Estimates, from a fitted model

# ML-estimated atomic volume Ω [Å³ per atom]; ML-estimated energy of formation [eV/at.]
ThV2Ge2P4O21 | 13.57 -2.53
La1 Ni3 Pu2 (P6/mmm) | 20.2 -0.31
Ga2 I1 U2 | 25.0 -0.58
Al6 Th2 Zn3 | 19.54 -0.39
Ac3 Cl3 Fe2 Na4 O8 | 16.78 -2.61
In5 Lu1 U3 | 25.4 -0.31
Hg7 K7 Mo4 Np2 Te16 | 32.7 -0.64
ThV2SO9 | 13.20 -2.60